According to ML-r2SCAN, KLaCaO3 [C2/m] has an electronic polarisability of 10.7 Å³ per formula unit.